Neural-network predictions for materials that may not exist.

## orthorhombic La₂Rh₁₆Ga (space group Pmc2₁)
ML-DFT-r2SCAN results
bulk modulus B: 198 GPa

## monoclinic Hf₂Sb₂H (space group C2/m)
ML-r²SCAN+rVV10 results
bulk modulus B: 108 GPa

## rhombohedral Zn₄TeSe₃ (space group R3m)
ML-r²SCAN+rVV10 results
bulk modulus B: 63 GPa

## tetragonal La₆Y₂ZnPtAu (space group P4/nmm)
ML-DFT-r2SCAN results
bulk modulus B: 43.5 GPa

## GeBi7Pb7Cl9O15 (space group P42/nnm)
ML-r²SCAN+rVV10 results
bulk modulus B: 51.9 GPa

## Zn2Pt5Al (space group I4/mmm)
ML-DFT-r2SCAN results
bulk modulus B: 220 GPa

## triclinic Ge(ClO₃)₄ (space group P1̄)
ML-DFT-r2SCAN results
bulk modulus B: 12.8 GPa

## rhombohedral Rb₂PrInF₆ (space group R3)
ML-r²SCAN+rVV10 results
bulk modulus B: 26.0 GPa

## tetragonal ZrNi₅PtSe₁₃ (space group P4/m)
ML-DFT-r2SCAN results
bulk modulus B: 57 GPa

## hexagonal CaY₆Ir₄ (space group P6̄m2)
ML-DFT-r2SCAN results
bulk modulus B: 83 GPa

## monoclinic Sr₃PdAu₃ (space group C2/m)
ML-DFT-r2SCAN results
bulk modulus B: 48.5 GPa

## triclinic MgCr₇(SO₄)₁₂ (space group P1)
ML-r²SCAN+U results
bulk modulus B: 57 GPa

## rhombohedral HfSb₃Ga₃ (space group R3̄m)
ML-DFT-r2SCAN results
bulk modulus B: 63 GPa

## tetragonal Mg₁₅Zn₄Ga (space group P4/mmm)
ML-DFT-r2SCAN results
bulk modulus B: 46.3 GPa

## Cd3SiAs2S2 (space group Cmm2)
ML-DFT-r2SCAN results
bulk modulus B: 61 GPa

## tetragonal ScLaSe₂ (space group P4/mmm)
ML-r²SCAN+rVV10 results
bulk modulus B: 84 GPa